Estimated by a model fitted to DFT

Formula & Theory & Remark & Ideal work of separation [J/m²] \\
\hline
Fd$\bar{3}$m Ge (111) on top of P$\bar{3}$m1 Mg$_{3}$Sb$_{2}$ (01$\bar{1}$1) & surrogate r2SCAN+rVV10 & - & 1.16 \\
Pnma Cr3C2(001) on I4/mcm AgAuF4(110) & surrogate r2SCAN+rVV10 & this method failed a lab check: work of separation & 3.11 \\
I4/mcm Ta$_{5}$Si$_{3}$ (110) on top of Im$\bar{3}$m Ir$_{3}$Ge$_{7}$ (110) & surrogate r2SCAN+rVV10 & - & 3.79 \\
Pa-3 PdAs2(111) on P6422 TaSi2(0001) & surrogate r2SCAN+rVV10 & - & 2.81 \\